Output of a DFT surrogate for possibly hypothetical materials (not first-principles results).

(B2O3)0.224(CaO)0.408(SiO2)0.276(Al2O3)0.092 glass / ML-r2SCAN+rVV10 (remark: a learned potential made the glass) / volumetric mass density 2.59 g cm⁻³